Read every value below as a machine-learned estimate of what the stated method would give, not as a calculation or measurement. Some random noise has been added.

ML-predicted HSE06 predicts the trap binding energy (last interstitial only, all species neutral, positive if trapped) for the defect in germanium made by adding one S atom in an interstitial position to a vacancy with three Be on neighbouring lattice sites to be 5.6 eV.
When a substitutional copper impurity at the silicon site neighboring a substitutional sodium impurity at the germanium site in zinc-blende Si0.5Ge0.5 (F-43m, cubic, chemically ordered alloy) is treated with ML-predicted HSE06, the pairing energy (neutral pair from neutral constituents, > 0 is attractive) is about 1.8 eV.
Turning to a complex of one vacancy and three C on adjoining lattice sites in germanium after capturing the S_i defect, the ML-predicted HSE06 capture energy (drop in energy on adding one neutral interstitial to the neutral cluster) amounts to about 3.4 eV.
When Au on Ge's site next to Cd on Ge's site in diamond-cubic Ge (Fd-3m) is treated with ML-predicted HSE06, the binding energy (positive = bound) for neutral pair from neutral constituents is about 1.0 eV.
[ML-predicted HSE06] The capture energy (drop in energy on adding one neutral interstitial to the neutral cluster) for a vacancy decorated with four Be on adjacent substitutional sites in diamond-cubic Ge (Fd-3m) with Mo at an interstitial site attached is 1.27 eV.
Our ML-predicted HSE06 estimate of the sequential binding energy (energy with which the preformed neutral cluster holds one further neutral interstitial) for a vacancy whose nearest neighbours include one Al in diamond cubic Si (Fd-3m) with one Cl atom in an interstitial position attached is about 3.8 eV.
